Estimates, from a fitted model

Columns: ML-estimated volume per atom [Å³]; ML-estimated formation enthalpy [eV/atom]; ML-estimated rigidity [gigapascals]
Ag₁.₂₅Na₀.₇₅PbS₂ = 22.7, -0.54, 18
CaLa₂MnS₅ = 22.8, -2.12, 33
HfCl₂O₉ = 12.98, -0.80, 23
Cs2TiAs4IrO15 = 15.73, -1.77, 29
In₆P₄PtY₂ = 22.9, -0.68, 36
AgPPd₂O₄ (P4/nmm, no. 129) = 12.91, -1.27, 27
MgMnB₂O₅ = 9.70, -2.72, 64
Yb₂Eu₂Si₄O₁₃ (C2/c, no. 15) = 13.15, -3.45, 54